This document contains no calculations or measurements, only machine-learned estimates of what each named method would give. Some random noise has been added.

Evaluating the neutral-pair binding energy for crystalline InGaZnO4, with Ga and Zn ordered in rows containing one As atom in place of a host Ga atom and the V_O defect as nearest neighbours with surrogate HSE06 gives 1.5 eV.
Entry for bixbyite In2O3 containing W at a site normally held by In and H on the O sublattice as nearest neighbours: surrogate HSE06 binding energy (energy released when two neutral defects form a neutral pair) = about -1.2 eV.
Result for the TeBe3V complex in Ge (remark: all defects neutral), surrogate HSE06 level, total vacancy-dopant binding energy: 4.47 eV.
Surrogate r2SCAN+rVV10 predicts the relaxed adhesion energy (work per area to split the interface, minimized over which surface keeps the impurity) for the Os(0001)/β-YF3-type YF3(001) boundary decorated with S at an areal density of 13.8 nm^-2 (remark: this method failed a lab check: a work of adhesion's change between two substrates) to be 0.41 J/m².
The surrogate HSE06 functional places the incremental interstitial binding energy for the Co_i defect held at a cluster of three In substituted next to a vacancy in Si (remark: all defects neutral) at 1.9 eV.
Question: For germanium containing a single Pd interstitial and a single Ti interstitial as nearest neighbours, what is the neutral-state binding energy in surrogate HSE06? Answer: about 0.85 eV.
Q: What is the surrogate r2SCAN+rVV10 relaxed adhesion energy (work per area to split the interface, minimized over which surface keeps the impurity) for Rh(001) on SiO2(0001) (quartz structure) with 11.7 Mg atoms per square nanometre between them (remark: this method failed a lab check: a work of adhesion's change between two substrates)? A: 0.4 J/m2.
For reference, the surrogate r2SCAN+rVV10 relaxed film-substrate work of separation for Bi(0001)/CuAl2-type Ta2Si(101) with a sheet density of 1.1e15 N atoms per cm² between film and substrate (remark: this method has passed no lab check, and failed one on pairs that react) is 0.52 J/m2.
Result for the Al(111)/TiSi-ended Mn5Si3-type Ti5Si3(0001) boundary decorated with an amount of F equivalent to 0.57 ML (remark: not checked against measurements), surrogate r2SCAN level, relaxed interfacial work of separation: 1.13 J/m².
